ML-r2SCAN gives Zn₅AuCu (space group Imma) a shear modulus of 39.7 GPa.
ML-r2SCAN gives Fe2PdRh4Cu (space group P4mm) a shear modulus of 88 GPa.